Formula	Symmetry	Functional	low-frequency dielectric constant
triclinic NdInGa$_2$O$_6$	P$\bar{1}$, triclinic	ML-r2SCAN meta-GGA	13.3
monoclinic LaAlN$_2$	P2$_1$/c, monoclinic	ML-r2SCAN meta-GGA	28.4